The numbers that follow are not calculations or measurements: all are machine-learned estimates of what the specified method would give. Some random noise has been added.

For a defect pair in germanium with the Mn interstitial next to Mn substituting for Ge, the pair binding energy (energy of the isolated neutral defects minus that of the neutral pair) at the ML-estimated HSE06 level of theory is 2.5 eV.
For the Cr(110)/La2O3(0001) (A-type sesquioxide structure) interface with 1/4 ML of B (remark: this method failed a lab check: a work of adhesion's change between two substrates), ML-estimated r2SCAN+rVV10 gives the relaxed adhesion energy (work per area to split the interface, minimized over which surface keeps the impurity) as 2.0 J/m².
If ML-estimated r2SCAN is used for the Ti(0001)/orthorhombic perovskite-type LaScO3(010) stack with N at a dose of 8.2e14 cm^-2 between the layers (remark: not checked against measurements), the resulting relaxed interfacial work of separation is 2.3 J/m2.
Within the ML-estimated r2SCAN approximation, the relaxed separation work for the CuAu(101)/FeB-type TiSi(210) stack with Cl impurities at 2.1e14 cm⁻² between the layers (remark: not checked against measurements) takes the value about 0.8 J/m2.
According to ML-estimated r2SCAN+rVV10, the relaxed film-substrate work of separation for the Mo(110)/Mo-ended CuAl2-type Mo2B(001) junction incorporating O at a coverage of 0.56 ML (remark: this method has passed no lab check, and failed one on pairs that react) equals about 3.56 J/m2.
Property: pair binding energy; system: a defect pair in Ge with S at a site normally held by Ge next to substitutional Pt (remark: all defects neutral); ML-estimated HSE06 value: 2.0 eV.
For an interstitial N atom at the interface between amorphous Sc0.6La0.4O1.5 and Si(001) (remark: an idealized interface; a learned potential made the glass), the interface segregation energy (lowest-energy interface site minus semiconductor bulk site) at the ML-estimated r2SCAN level of theory is about -0.67 eV.
As for the Ru(0001)/X2 oxyorthosilicate-type Y2SiO5(-111) junction incorporating 4.0 atoms of Cl per square nanometre (remark: this method failed a lab check: a work of adhesion's change between two substrates), the separation energy per unit area (after relaxation, impurity kept on the side that minimizes the energy) with ML-estimated r2SCAN+rVV10 comes out at 1.0 J/m2.
Estimated binding energy (energy released when two neutral defects form a neutral pair) for an interstitial Cr atom in the first coordination shell of substitutional F on the As site in BAs (ML-estimated HSE06): about 2.21 eV.
For reference, the ML-estimated HSE06 total binding energy (neutral cluster relative to all its separate neutral parts, positive if bound) for the vacancy-centred SnAl2V cluster in silicon is 3.6 eV.
Going by ML-estimated r2SCAN+rVV10, the work of separation after relaxation for the Ga(010)/rock salt-type ZrC(001) interface after the addition of 8.0e14 P atoms per square centimetre (remark: this method has passed no lab check, and failed one on pairs that react) should be 0.7 J/m².
The entry for Mn on the Si sublattice and a single N atom replacing O side by side in hafnon, HfSiO4 records the ML-estimated HSE06 defect-pair binding energy (all species neutral, positive for attraction) as about 2.54 eV.
System: N at an interstitial site as a nearest neighbour of substitutional Ag on the Y site in Y2O3 (remark: all defects neutral); functional: ML-estimated HSE06; defect-defect binding energy: about 1.5 eV.
For a single Be atom replacing Cd adjacent to Cl substituting for Te in zinc-blende CdTe, the binding energy (neutral pair relative to its separate neutral parts, positive if bound) expected from ML-estimated HSE06 is about 0.3 eV.
The ML-estimated HSE06 data give the pairing energy (isolated neutral defects minus neutral pair, positive if bound) for a defect pair in tetragonal SrTiO3 with Sc occupying one Ti site next to interstitial Fe as 3.6 eV.
